Machine-learning estimates, not calculations

crystal, symmetry, system, theory, remark, result
Si3N4, P63/m, "interstitial carbon diffusion, β-phase, charge 0", ML-predicted r2SCAN, -, long-range migration barrier 1.1 eV
silicon, -, S_Si substitutional defect directly beside interstitial Fe, estimated HSE06, -, complex binding energy with E_F at the conduction band's bottom 0.96 eV
2H-WS2, P63/mmc, Zn on W's site next to Zr on W's site, ML-estimated HSE06, shallow levels aren't counted, CBM-referenced depth of ε(-2/-3) 0.26 eV
4H-SiC, -, complex formed by vanadium replacing silicon and sodium replacing silicon, ML-predicted DFT-HSE06, -, pairing energy for neutral pair from neutral constituents (energy cost of separating the pair) 1.41 eV
ferroelectric orthorhombic HfO2, -, complex of Si at a site normally held by O and Al at a site normally held by Hf at nearest-neighbour separation, estimated HSE06, -, fixed-charge binding energy for Al_Hf(-1) + Si_O(+4) → Al_Hf–Si_O(+3) 3.06 eV
ZB InP, -, Ga substituting for P paired with Na at an In site, estimated HSE06, shallow levels aren't counted, 0/-1 thermodynamic level below the CBM 0.59 eV
wurtzite GaN, -, C substituting for Ga paired with Ca replacing a Ga atom, estimated HSE06, shallow levels aren't counted, E(+1/0) − E_VBM 0.83 eV
rhombohedral perovskite LaAlO3, -, Ag at an Al site next to K replacing a La atom, ML-estimated HSE06, -, pair binding energy (Ag_Al(+1) + K_La(0) → Ag_Al–K_La(+1)) 0.55 eV
alpha-Al2O3, R-3c, As_Al-La_Al complex, ML-predicted HSE06, -, binding energy (positive if they attract) (As_Al(0) + La_Al(0) → As_Al–La_Al(0)) 0.32 eV
diamond (C), -, Be on the C sublattice next to Co occupying one C site, estimated HSE06, -, binding energy (positive if they attract) (between neutral defects) 5.18 eV
"crystalline InGaZnO4, with Ga and Zn ordered in rows", -, Mg replacing an In atom next to Na at a Ga site, ML-predicted HSE06, shallow levels aren't counted, position of the 0/-1 level above the VBM 0.79 eV
Cu2O, Pn-3m, complex of Ga substituting for O and a Si_Cu substitution, surrogate HSE06, -, pair binding energy for a Fermi level at the conduction band's bottom 0.87 eV
GeO2 (germanium dioxide), P42/mnm, "vanadium hopping between interstitial positions, rutile, net charge +4", ML-estimated DFT-r2SCAN, -, migration barrier 0.82 eV
diamond-cubic Ge, Fd-3m, Mn at an interstitial site adjacent to N at a site normally held by Ge, ML-estimated HSE06, shallow levels aren't counted, position of the +1/0 level above the VBM 0.27 eV
wurtzite AlN, -, single K atom replacing Al immediately neighbouring the Ge_Al substitutional defect, surrogate HSE06, shallow levels aren't counted, energy of the -1/-3 transition below the conduction band bottom 0.08 eV
α-quartz SiO2, -, Br_O-Zn_Si complex, ML-predicted HSE06, -, binding energy (positive if they attract) (Br_O(+1) + Zn_Si(+1) → Br_O–Zn_Si(+2)) 2.07 eV
HfZrO4, Pc, "In occupying one Zr site paired with S at a site normally held by O at nearest-neighbour distance, an ordered alloy", ML-estimated HSE06, -, binding energy for In_Zr(+1) + S_O(+6) → In_Zr–S_O(+7) 1.74 eV
bulk hexagonal BN, -, single C atom replacing N paired with one Br atom in place of a host N atom at nearest-neighbour distance, ML-predicted HSE06, -, energy released by the reaction Br_N(+2) + C_N(0) → Br_N–C_N(+2) 0.28 eV
hexagonal La2O3, -, Re_La-H_i pair, estimated HSE06, shallow levels aren't counted, -2/-3 level below the conduction band minimum 0.55 eV
zinc-blende GaAs, -, first-neighbour pair formed by one Ga atom in place of a host As atom and Li occupying one Ga site, ML-predicted HSE06, shallow levels aren't counted, +1/0 ionization level above the VBM 0.28 eV
3C-GaP, -, In_Ga-W_Ga complex, ML-predicted HSE06, -, binding energy associated with In_Ga(0) + W_Ga(+1) → In_Ga–W_Ga(+1) 0.08 eV
Si2N2O, Cmc21, Mo_Si-V_Si pair, ML-estimated HSE06, -, binding energy in the neutral charge state 2.52 eV
ZnSe, F-43m, "interstitial Te, q = -2, zinc-blende", surrogate r2SCAN, -, long-range migration barrier 0.97 eV
c-In2O3, -, Ge on In's site next to interstitial Li, ML-HSE06, -, complex binding energy for total charge +2 -0.17 eV
B1 MgO, -, extra Ni atom between lattice sites in the first coordination shell of the Ca_Mg substitutional defect, ML-HSE06, shallow levels aren't counted, transition level above valence band (+2/+1) 2.23 eV
zinc-blende SiGe, -, "B at a site normally held by Si directly beside Au substituting for Si, an ordered alloy", ML-estimated HSE06, -, fixed-charge binding energy (q = 0) 0.24 eV
bulk 2H-MoS2, -, Hf on Mo's site next to Re on Mo's site, ML-HSE06, shallow levels aren't counted, location of ε(0/-1) above the valence band edge 0.2 eV
fluorite CaF2, -, mobile interstitial Br in charge state -1, surrogate HSE06, -, hopping barrier for long-range diffusion 1.32 eV
SrTiO3, -, "substitutional P on the O sublattice diffusing with a O vacancy carrying total charge +1, tetragonal", ML-predicted HSE06, -, diffusion barrier 1.75 eV
monoclinic ZrO2, -, "complex of Sn on the Zr site and an extra, interstitial K atom", estimated HSE06, -, charge-neutral pair binding energy 1.19 eV
zinc-blende ZnS, F-43m, substitutional Ti on the Zn site with Re on the Zn sublattice as its nearest neighbour, ML-HSE06, shallow levels aren't counted, E(+1/0) − E_VBM 2.35 eV
rutile SnO2, P42/mnm, Mg on Sn's site next to W on Sn's site, ML-HSE06, shallow levels aren't counted, +2/+1 thermodynamic level below the CBM 2.74 eV